Approximate values from a learned model for materials that may not exist:

[ML-r²SCAN] CuCo8ZnSi4 (Pnnm, orthorhombic): 44 component of the elastic stiffness tensor in Voigt notation = 110.5 GPa
[ML-r2SCAN+rVV10] SnTlPS4 (Pna21, orthorhombic): 44 component of the elastic stiffness tensor in Voigt notation = 12.5 GPa
[ML-r²SCAN] RhCu6O8 (P-1, triclinic): 44 component of the elastic stiffness tensor in Voigt notation = 37.9 GPa
[ML-r2SCAN+U+rVV10] CsMgCl3 (P63/mmc): 44 component of the elastic stiffness tensor in Voigt notation = 6.6 GPa